Machine-learning estimates for materials that may not exist

| formula | symmetry | system | theory | remark | result |
|---|---|---|---|---|---|
| Hf2CuRhSi4 | Amm2 | - | ML-DFT-r2SCAN | - | elastic tensor component C66 101.2 GPa |
| La-Au-Cd compound LaAu3Cd7 | R-3c, no. 167 | - | ML-DFT-r2SCAN | - | predicted electronic band gap Eg with SOC included 0.00 eV |
| SnBa2Se3F2 | Pnma, no. 62 | - | ML-r2SCAN shifted to the HSE06 gap | - | long-wavelength Δn 0.115 |
| yttrium chloride (YCl3) | P63/m, no. 176 | - | ML-r2SCAN shifted to the HSE06 gap | - | direct absorption onset at α = 1 μm⁻¹ 6.05 eV |
| silver gold phosphide (AgAuP3) | C2/m, no. 12 | - | ML-DFT-r2SCAN | - | elastic tensor component C44 24.0 GPa |
| MnCoRhAuH4 | I-4m2 | - | ML-DFT-r2SCAN | - | largest atom-resolved magnetic moment 3.67 Bohr magnetons |
| Al2GaScCa4O10 | P21/c, no. 14 | 300 K | ML-DFT-r2SCAN | - | median mean free path of heat-carrying phonons 23.6 nm |
| Rb6In2Fe3RhO12 | P-3m1 | - | ML-DFT-r2SCAN | - | electron mass m* in the basal (ab) plane 4.0 mₑ |
| C2TiNiN | P4/mmm, no. 123 | - | ML-DFT-r2SCAN | - | ratio of bulk modulus to shear modulus 2.10 |
| Sc4B6O15 | P2/m | Y on Sc's site, in the growth that favours it most | ML-r2SCAN with HSE06 band edges | further charges may be stable | defect formation energy of the -1 charge state for EF at the valence band edge 6.27 eV |
| CLu2O4 | Pnma, no. 62 | - | ML-DFT-r2SCAN | - | predicted change in the smallest direct energy gap per unit volumetric strain 1.52 eV |
| Ba2Zn4Al3Sn | P-4m2 | - | ML-DFT-r2SCAN | - | elastic tensor component C11 92 GPa |
| Ba3Ca2Ge2 | C2/m | - | ML-DFT-r2SCAN | - | square root of the mean-square Fermi velocity 2.40 ×10⁵ m/s |
| UMg2K2O2S4 | P-1, no. 2 | - | ML-DFT-r2SCAN | - | width of the widest forbidden frequency range between phonon bands 177 cm⁻¹ |
| vanadium ruthenium phosphide (VRu2P) | P4/mmm, no. 123 | - | ML-DFT-r2SCAN | - | solar absorptance αs (opaque) 40.5 % |
| MnCuGa2 | P-3 | - | ML-DFT-r2SCAN | - | interband contribution to ε2 at 2 eV 25.4 |
| mercury bromide (HgBr) | I4/mmm, no. 139 | - | ML-r2SCAN+rVV10 shifted to the HSE06 gap | - | long-wavelength Δn 0.70 |
| CaMg(CO3)2 | R-3 | Ni on Mg's site, in the growth that favours it most | ML-r2SCAN with HSE06 band edges | further charges may be stable | defect formation energy of the +2 charge state for EF at the valence band edge -1.58 eV |
| Ni2Si9B36N | Cm, no. 8 | - | ML-DFT-r2SCAN | - | Poisson's ratio (μ) 0.192 |
| hexagonal MoS2(0001) with a hexagonal Ti(0001) overlayer | - | - | ML-r2SCAN+rVV10 | - | potential step due to the interface dipole -0.25 eV |
| body-centered tetragonal In(101)/rhombohedral Fe2O3(0001) interface | - | - | ML-r2SCAN+rVV10 with HSE06 band edges | this method failed a lab check | Schottky barrier to the valence band 2.33 eV |
| Sr-Bi-Ag-Zn compound Sr2BiAg4Zn3 | P-4m2, no. 115 | - | ML-DFT-r2SCAN | - | plasma frequency along the direction where it is lowest 2.59 eV |
| Ca3Ti2Be3Cl4O8 | Cm | - | ML-DFT-r2SCAN | - | sound velocity vT (shear mode) 3.58 km/s |
| nickel vanadium oxide (NiV2O6) | P-31m, no. 162 | - | ML-r2SCAN+U shifted to the HSE06 gap | - | no(589 nm) 3.44 |